At the ML-r2SCAN+rVV10 level, Ba2Sr2Sb2O (I4/mmm) shows a bulk modulus under hydrostatic loading of 41 GPa.
According to ML-r2SCAN, YZnPTe (R3̄m, No. 166) has a bulk modulus under hydrostatic loading of 44 GPa.
According to ML-r2SCAN, Ca4In (I-4) has a bulk modulus under hydrostatic loading of 20 GPa.
At the ML-r2SCAN level, BiMgTe (Pmn2₁, No. 31) shows a bulk modulus under hydrostatic loading of 37 GPa.
According to ML-r2SCAN, VW5In2 (I4/mmm) has a bulk modulus under hydrostatic loading of 194 GPa.
According to ML-r2SCAN, Ca5Cu2In5 (C2/m) has a bulk modulus under hydrostatic loading of 41 GPa.
According to ML-r2SCAN, Zr₈CuGa₂ (C2/m, No. 12) has a bulk modulus under hydrostatic loading of 101 GPa.
At the ML-r2SCAN level, Y15Ca (P4/mmm) shows a bulk modulus under hydrostatic loading of 37 GPa.
At the ML-r2SCAN+rVV10 level, CaSr2RuBi (P4/mmm) shows a bulk modulus under hydrostatic loading of 39 GPa.
At the ML-r2SCAN level, Y₂Ir₃Pd₂B₄ (Fmmm, No. 69) shows a bulk modulus under hydrostatic loading of 204 GPa.
According to ML-r2SCAN, CaZr2 (R32) has a bulk modulus under hydrostatic loading of 51 GPa.
According to ML-r2SCAN, Ba2Cu6Ag3Pt6 (Imm2) has a bulk modulus under hydrostatic loading of 122 GPa.